Properties predicted by machine learning for known or invented materials.

ML-r2SCAN+rVV10 run on Cmcm InI(001) on Fd-3m MgAl2O4(110), fit 2 (remark: this method failed a lab check) finished: work of separation = 0.71 J/m²
ML-r2SCAN+rVV10 run on Pm-3m NdHg(111) on F-43m ZnS(110) (remark: this method failed a lab check) finished: work of separation = 1.54 J/m²
ML-r2SCAN+rVV10 run on Cmcm V2B3(010) on Pnma SrCO3(001) (remark: this method failed a lab check) finished: work of separation = 0.93 J/m²
ML-r2SCAN+rVV10 run on Pm-3m ScPd3(100) on Ia-3 Gd2O3(110) (remark: this method failed a lab check) finished: work of separation = 1.81 J/m²
ML-r2SCAN+rVV10 run on film of orthorhombic Ni3B (001) on tetragonal RbAlF4 (100) (remark: this method failed a lab check) finished: work of separation = 0.48 J/m²
ML-r2SCAN+rVV10 run on film of fcc Al (110) on trigonal HfS2 (0001) (remark: this method failed a lab check) finished: work of separation = 0.52 J/m²
ML-r2SCAN+rVV10 run on film of fluorite CaF2 (110) on CsCl-type TlCl (100) (remark: this method failed a lab check) finished: work of separation = 0.32 J/m²
ML-r2SCAN+rVV10 run on P6/mmm SrPd5(10-10) on Pna21 CdP2(100) (remark: this method failed a lab check) finished: work of separation = 2.27 J/m²
ML-r2SCAN+rVV10 run on I-42m Ag2ZnSnS4(001) on Fd-3m TiW(110) [bcc (110)], fit 4 (remark: this method failed a lab check) finished: work of separation = 2.92 J/m²
ML-r2SCAN+rVV10 run on P63/mmc Zr(10-10) on Pnma CaSnO3(001), fit 2 (remark: this method failed a lab check) finished: work of separation = 4.55 J/m²
ML-r2SCAN+rVV10 run on film of cubic SrTiO3 (110) on tetragonal Pb2ZrTiO6 (100) [perovskite (110)] (remark: this method failed a lab check) finished: work of separation = 2.90 J/m²
ML-r2SCAN+rVV10 run on film of trigonal Ta2C (10-10) on tetragonal Ba2PbO4 (110), coincidence cell 2 (remark: this method failed a lab check) finished: work of separation = 4.33 J/m²
ML-r2SCAN+rVV10 run on film of orthorhombic CrSBr (001) on SrPdO3 (110) [Pm-3m] (remark: this method failed a lab check) finished: work of separation = 0.32 J/m²
ML-r2SCAN+rVV10 run on film of cubic TiC (100) on trigonal BaMg2Bi2 (0001) (remark: this method failed a lab check) finished: work of separation = 0.97 J/m²
ML-r2SCAN+rVV10 run on film of tetragonal Mn2Au (110) on A-type Nd2O3 (0001) (remark: this method failed a lab check) finished: work of separation = 1.26 J/m²
ML-r2SCAN+rVV10 run on film of tetragonal Fe2B (001) on cubic SrS (100) (remark: this method failed a lab check) finished: work of separation = 1.08 J/m²
ML-r2SCAN+rVV10 run on film of trigonal SiTe2 (0001) on cubic Si (100), coincidence cell 3 (remark: this method failed a lab check) finished: work of separation = 1.17 J/m²
ML-r2SCAN+rVV10 run on film of hexagonal Li3P (0001) on fcc Ag (111) (remark: this method failed a lab check) finished: work of separation = 1.07 J/m²
ML-r2SCAN+rVV10 run on film of hexagonal Mg (0001) on hexagonal NbSi2 (10-11) (remark: this method failed a lab check) finished: work of separation = 2.00 J/m²
ML-r2SCAN+rVV10 run on film of cubic Fe (111) on monoclinic CuNbO3 (021) (remark: this method failed a lab check) finished: work of separation = 2.18 J/m²
ML-r2SCAN+rVV10 run on film of orthorhombic YF3 (010) on scheelite-type CaZnF4 (112) (remark: this method failed a lab check) finished: work of separation = 1.03 J/m²
ML-r2SCAN+rVV10 run on film of cubic LaRu2 (110) on monoclinic MoO2 (010) (remark: this method failed a lab check) finished: work of separation = 2.76 J/m²
ML-r2SCAN+rVV10 run on film of cubic FeCo (110) on fcc Cu (111), coincidence cell 2 (remark: this method failed a lab check) finished: work of separation = 3.93 J/m²
ML-r2SCAN+rVV10 run on film of CrB-type TaB (001) on Heusler Co2FeGa (111) (remark: this method failed a lab check) finished: work of separation = 5.64 J/m²